Properties predicted by machine learning for possibly hypothetical materials (not simulated directly)

According to ML-r²SCAN+rVV10, FePb2Ti [P2_1/m, monoclinic] has a lead of parallel spins over the best other order of -7 meV per magnetic atom.